At the ML-DFT (r2SCAN) level, cubic Zn4Sc6O12S in I-43m (at 300 K) shows a frequency below which heat is carried (50%) of 56.0 cm-1.
At the ML-r2SCAN+U level, cubic Ac8Sc3AlMo4O24 in F-43m (at 300 K) shows a frequency below which heat is carried (50%) of 45.4 cm-1.
At the ML-r2SCAN+U level, monoclinic NdAl2MoO6 in C2/c (at 300 K) shows a frequency below which heat is carried (50%) of 57.5 cm-1.
At the ML-r2SCAN+rVV10 level, Al7In7Te10S10 in R32 (at 300 K) shows a frequency below which heat is carried (50%) of 23.2 cm-1.
At the ML-r2SCAN+rVV10 level, monoclinic Sc2TlS4 in C2/c (at 300 K) shows a frequency below which heat is carried (50%) of 66.6 cm-1.
At the ML-DFT (r2SCAN) level, orthorhombic Ac3Gd4Bi3O14 in Pmc21 (at 300 K) shows a frequency below which heat is carried (50%) of 37.7 cm-1.
At the ML-r2SCAN+U level, trigonal RbAg2AlAs2O8 in P-3 (at 300 K) shows a frequency below which heat is carried (50%) of 61.8 cm-1.
According to ML-DFT (r2SCAN), monoclinic BaSrCaAlAs3 in P21/m (at 300 K) has a frequency below which heat is carried (50%) of 40.6 cm-1.
At the ML-DFT (r2SCAN) level, orthorhombic AgCdVO4 in Pnma (at 300 K) shows a frequency below which heat is carried (50%) of 42.9 cm-1.
At the ML-DFT (r2SCAN) level, Rb4UO5 in I4/m (at 300 K) shows a frequency below which heat is carried (50%) of 47.6 cm-1.
At the ML-r2SCAN+U level, SrCaMg2W2O12 in Pm (at 300 K) shows a frequency below which heat is carried (50%) of 52.5 cm-1.
According to ML-DFT (r2SCAN), orthorhombic Ba2Ta2O7 in Cmc21 (at 300 K) has a frequency below which heat is carried (50%) of 70.2 cm-1.
At the ML-DFT (r2SCAN) level, CdSeO4 in Cmcm (at 300 K) shows a frequency below which heat is carried (50%) of 48.8 cm-1.
At the ML-r2SCAN+U level, triclinic Mn2SnSbAs2F18 in P-1 (at 300 K) shows a frequency below which heat is carried (50%) of 38.9 cm-1.
At the ML-DFT (r2SCAN) level, trigonal BaMg5P4 in P-3m1 (at 300 K) shows a frequency below which heat is carried (50%) of 71.8 cm-1.
According to ML-r2SCAN+U, SrCaFeGaO5 in Cmmm (at 300 K) has a frequency below which heat is carried (50%) of 76.8 cm-1.
At the ML-DFT (r2SCAN) level, F3Ga in P63/mmc (at 300 K) shows a frequency below which heat is carried (50%) of 75.0 cm-1.
According to ML-DFT (r2SCAN), orthorhombic Nd3NiGaS7 in Pca21 (at 300 K) has a frequency below which heat is carried (50%) of 35.7 cm-1.
At the ML-r2SCAN+rVV10 level, rhombohedral Mg5Ca3Se8 in R-3m (at 300 K) shows a frequency below which heat is carried (50%) of 59.0 cm-1.
At the ML-DFT (r2SCAN) level, orthorhombic MgTeO4 in Cmcm (at 300 K) shows a frequency below which heat is carried (50%) of 79.4 cm-1.
At the ML-DFT (r2SCAN) level, triclinic CsAlAs2O7 in P-1 (at 300 K) shows a frequency below which heat is carried (50%) of 70.2 cm-1.
According to ML-r2SCAN+U, orthorhombic Sr4CrTaO8 in Cmmm (at 300 K) has a frequency below which heat is carried (50%) of 68.1 cm-1.
At the ML-DFT (r2SCAN) level, trigonal ordered Mg0.125Zn0.875O in P3m1 (at 300 K) shows a frequency below which heat is carried (50%) of 65.9 cm-1.
At the ML-DFT (r2SCAN) level, orthorhombic LaYTiO5 in Pnma (at 300 K) shows a frequency below which heat is carried (50%) of 55.5 cm-1.